Compound; Symmetry; Method; Remark; Result
cubic Dy3SnC; Pm-3m; ML-r²SCAN; 4f levels left out; predicted band gap with spin-orbit coupling 0.00 eV
monoclinic Pd2GaIn; P2_1; ML-r²SCAN; -; resistivity times mean free path along worst axis 17.2 ×10⁻¹⁶ Ω m²
rhombohedral LaTiNb5Se4S2; R-3m; ML-r²SCAN; -; reflectance (550 nm) 45.2 %
Cu2InAlS4; I-4; ML-r²SCAN; -; mean longitudinal polar phonon 39.1 meV